manganese bromide (space group Cmc21) | ML-r2SCAN+U+rVV10 and HSE06 | ε(0) 7.5
Mn5CrO12 (space group F222) | ML-r2SCAN+U and HSE06 | ε(0) 13.5
Ag3AuSeS (space group I213), Sr at the Ag position, at the chemical potential limit most favorable to the defect | ML-r2SCAN with HSE06 band edges (remark: further charges may be stable) | defect formation enthalpy with the Fermi energy at midgap 0.96 eV
TiN(100) grown on WSe2(0001), coincidence cell 2 | ML-r2SCAN+rVV10 (remark: this method failed a lab check) | work of separation 0.63 J/m²
Ga(010) on Ta2C(01−11) (anti-CdI2 structure) | ML-r2SCAN+rVV10 (remark: this method failed a lab check) | work of separation 2.70 J/m²
a-SiO2/(W,Ca)Ox/a-HfO2 (W:Ca = 75:25 in the interlayer) | ML-DFT-r2SCAN (remark: a learned potential made the glass; this method failed a lab check; the HfO2 is largely crystalline) | threshold voltage shift -0.373 V
Sc2WO6 (scandium tungsten oxide) (space group P6/mmm), (10-12) facet | ML-DFT-r2SCAN | surface energy γ 0.85 J/m²
Sr3SmRhS6 (space group R-3c), Sr migration by the vacancy mechanism, charge: 2, path: the easiest | ML-r2SCAN on a learned potential's paths | migration energy 1.44 eV
a-Ti0.74W0.26O2.26 | ML-r2SCAN with HSE06's shift (remark: a learned potential made the glass; this method failed a lab check) | estimated optical band gap (Tauc) 3.97 eV
amorphous Se24Ga4Ge7S65 | ML-r2SCAN+D3 (remark: a learned potential made the glass) | estimated bandgap energy with band tails omitted 1.96 eV
amorphous Se66Ta34 oxynitride with 12% N | ML-DFT-r2SCAN (remark: a learned potential made the glass) | form. energy -1.91 eV per atom
Y3InO6 (yttrium indium oxide) (space group R-3), interstitial H, at the chemical potential limit most favorable to the defect | ML-r2SCAN with HSE06 band edges (remark: further charges may be stable) | defect formation enthalpy with the Fermi energy at midgap 0.91 eV
Mn-Ni-Ag-Mo compound MnNi12AgMo2 (space group Pm-3n) | ML-DFT-r2SCAN | bulk modulus K 212 GPa
Al3Ti8O16 (aluminum titanium oxide) (space group P-4m2) | ML-DFT-r2SCAN | shear modulus 87 GPa
CdZn2BeSe4 (cadmium zinc beryllium selenide) (space group Cmcm), (011) facet | ML-r2SCAN+rVV10 | surface energy γ 0.49 J/m²
TaSc2C2 (tantalum scandium carbide) (space group I4mm) | ML-DFT-r2SCAN | estimated electronic band gap 0.00 eV
MoS2 monolayer–In2Zn2O5 interface | ML-r2SCAN with hybrid band edges (remark: a learned potential made the glass; this method failed a lab check) | conduction band offset (insulator relative to the semiconductor) -0.43 eV
amorphous Sn56Cu29Ca15 oxide | ML-r2SCAN+rVV10 (remark: a learned potential made the glass) | modulus of elasticity in tension 107 GPa
a-Ge0.36Sb0.34Se0.08S0.22 | ML-r2SCAN+rVV10 (remark: a learned potential made the glass) | modulus of elasticity in tension 36.3 GPa
TaB2/GaAs(100) stack | ML-DFT-r2SCAN | interfacial energy per unit area (γ_int) 1.34 J/m²
a-Ti0.57Hf0.39Zr0.04O2 | ML-r2SCAN+rVV10 (remark: a learned potential made the glass) | energy of formation from the elements -3.49 eV per atom
La2MgN (lanthanum magnesium nitride) (space group R3m) | ML-DFT-r2SCAN | intrinsic resistivity at 300 K 93 μΩ·cm
amorphous silicon calcium oxynitride (Ca/(Si+Ca) = 0.12, N/(N+O) = 0.52) | ML-r2SCAN with HSE06's shift (remark: a learned potential made the glass; this method failed a lab check) | estimated optical band gap (Tauc) 5.09 eV
Ca-Zn-Pt-Rh compound Ca3Zn17Pt3Rh15 (space group I4/mmm) | ML-DFT-r2SCAN | shear modulus 59 GPa